- SiMo<sub>2</sub>O<sub>8</sub> (P-3m1): ML-r²SCAN and r²SCAN+rVV10 refractive index n 1.92